| Formula | Symmetry | System | Theory | Remark | Result |
|---|---|---|---|---|---|
| SrSiO3 | Pm-3m | N on O's site | ML-HSE06 | further charges may be stable | E(+/0) - E_VBM 1.1 eV |
| YSc10In15GaSbO43 | P21/c | - | ML-r2SCAN | without LO-TO splitting | ω_max(Γ) 697 cm⁻¹ |
| In3 La1 O14 V2 Y2 | P312, #149 | - | ML-HSE06 | - | high-frequency relative permittivity 4.5 |
| Lu1 S3 Sb1 | P21/m, #11 | migration of the sulfur vacancy, ion charge: -2, path: the easiest | ML-HSE06 on a learned potential's paths | - | migration barrier E_m 1.0 eV |